Neural-network predictions for materials that may not exist (not simulated directly):

1. Rb2HgH4 (Fddd): ML-HSE06 predicted band gap 3.84 eV
2. BaSn (P63/mmc), (10-10) surface: ML-RPBE adsorption energy of O by RPBE -0.77 eV
3. SrSnBr4 (C2/m): ML-HSE06 predicted band gap 3.25 eV
4. MgS–Hg0.0625Mg0.9375S0.625Se0.375 heterointerface, (110) orientation, at the in-plane lattice constant of ZnSe: ML-HSE06 + spin-orbit coupling (remark: this method failed a lab check) electron barrier from the first layer into the second -0.46 eV
5. Rh4CoSi (P4/mmm): ML-r2SCAN plasma frequency 5.26 eV
6. Bi2Sr6PI (P2_1/c): ML-r2SCAN+rVV10 formation energy -1.16 eV per atom
7. La2NbVAs2 (P21/m): ML-r2SCAN predicted band gap 0.00 eV
8. Co4Ni3GdO12(100) slab (Im-3), from the bulk band edges: ML-r2SCAN ionization energy 5.76 eV